Compound; Space group; Method; Estimated VBM–CBM gap [eV]
tetragonal GaCu2SrSe4; I-42m; ML-HSE; 0.00
monoclinic SnSr3O4; P21/c; ML-GW (G0W0@r2SCAN); 3.81
orthorhombic BiAgS2; Pna21; ML-DD-RSH-CAM with spin-orbit coupling; 1.74
AgAlGeTe4; I-4; ML-HSE06+D3; 1.16